Properties predicted by machine learning for known or invented materials (not first-principles results)

ML-r²SCAN+rVV10 predicts that Sb$_{33}$Si$_{10}$Te$_{57}$ glass (remark: a learned potential made the glass) has a tensile modulus of 19.5 GPa.
ML-r²SCAN+rVV10 gives Cd$_{4}$Mg$_{10}$GeTe$_{16}$ (Imm2) (remark: without LO-TO splitting) a top zone-centre optical mode of 284 cm-1.